ML-DFT-r2SCAN predicts that La₂AgGa₇ [P-4m2] has a spectral reflectance R(λ) at 633 nm of 61.8 %.
ML-DFT-r2SCAN predicts that Y2Si2P2Pd7Pt7 [I4/mmm] has a spectral reflectance R(λ) at 633 nm of 55.0 %.